Estimated by a model fitted to DFT

ML-estimated r²SCAN+rVV10 predicts that P42/mnm SnO2(100) on Cmce KO(110) has a work of separation of 1 J/m².
ML-estimated r²SCAN+rVV10 gives LaCd(110) [Pm-3m] on TiO(20-1) [C2/m] a work of separation of 1.8 J/m².
ML-estimated r²SCAN+rVV10 predicts that Ni2Si(001) [Pnma] on MnAl(001) [P4/mmm] has a work of separation of 4.1 J/m².
ML-estimated r²SCAN+rVV10 gives ScPt3(100) [Pm-3m] on Sc2Te3(001) [Fddd] (remark: this method failed a lab check: work of separation) a work of separation of 1.8 J/m².
ML-estimated r²SCAN+rVV10 gives P-4m2 AlInAs2(100) [zincblende (110)] on Fm-3m GeTe(100) a work of separation of 0.6 J/m².
ML-estimated r²SCAN+rVV10 gives SrHg(110) [Pm-3m] on AlAs(100) [F-43m] (remark: this method failed a lab check: work of separation) a work of separation of 1.5 J/m².
ML-estimated r²SCAN+rVV10 predicts that Nb5N6(0001) [P6_3/mcm] on NdHg(111) [Pm-3m] has a work of separation of 2.8 J/m².
ML-estimated r²SCAN+rVV10 predicts that BP(110) [F-43m] on Na2S(110) [Fm-3m] has a work of separation of 0.7 J/m².
ML-estimated r²SCAN+rVV10 predicts that Im-3m Cr(111) on Pca21 HfO2(110) (remark: this method failed a lab check: work of separation) has a work of separation of 2.5 J/m².
ML-estimated r²SCAN+rVV10 gives C2/m TaSb2(001) on P63/mmc Er(0001) a work of separation of 3.3 J/m².
ML-estimated r²SCAN+rVV10 predicts that Ho(10-10) [P6_3/mmc] on AuZn(100) [Pm-3m] has a work of separation of 3.3 J/m².
ML-estimated r²SCAN+rVV10 predicts that Fm-3m NiSi2(110) on P63/mmc TlInS2(0001) (remark: this method failed a lab check: work of separation) has a work of separation of 0.4 J/m².
ML-estimated r²SCAN+rVV10 predicts that Pt2Ge(10-10) [P-62m] on ZrO2(110) [Pca2_1] (remark: this method failed a lab check: work of separation) has a work of separation of 1.4 J/m².
ML-estimated r²SCAN+rVV10 predicts that CoSi(100) [P2_13] on Ba2CaWO6(110) [I4/m] (remark: this method failed a lab check: work of separation) has a work of separation of 1.8 J/m².
ML-estimated r²SCAN+rVV10 predicts that Ni3P(110) [I-4] on Ni3Se2(10-11) [R32] has a work of separation of 1.7 J/m².
ML-estimated r²SCAN+rVV10 predicts that the Na2O(111)–Co(0001) interface (remark: this method failed a lab check: a work of adhesion's change between two substrates) has a work of separation of 0.6 J/m².
ML-estimated r²SCAN+rVV10 gives TaN(100) [Fm-3m] on TmOI(001) [P4/nmm] (remark: this method failed a lab check: work of separation) a work of separation of 0.6 J/m².
ML-estimated r²SCAN+rVV10 predicts that I4/mmm Sr2TiO4(110) on I41/a SrMoO4(101) has a work of separation of 1.1 J/m².
ML-estimated r²SCAN+rVV10 predicts that AuSn(0001) [P6_3/mmc] on MoS2(0001) [R3m] (remark: this method failed a lab check: work of separation) has a work of separation of 0.6 J/m².
ML-estimated r²SCAN+rVV10 predicts that CaCN2(01-12) [R-3m] on CdP2(100) [Pna2_1] has a work of separation of 0.7 J/m².
ML-estimated r²SCAN+rVV10 gives Cmcm NiB(111) on Fm-3m Co2FeAl(100) a work of separation of 4.7 J/m².
ML-estimated r²SCAN+rVV10 gives Hf2S(0001) [P6_3/mmc] on ThN(111) [Fm-3m] a work of separation of 3.6 J/m².
ML-estimated r²SCAN+rVV10 predicts that P4/nmm HfSiS(001) on R-3m B(01-12) (remark: this method failed a lab check: work of separation) has a work of separation of 1.9 J/m².
ML-estimated r²SCAN+rVV10 gives R-3c TeO3(12-32) on P42/nmc ZrO2(101) a work of separation of 1.1 J/m².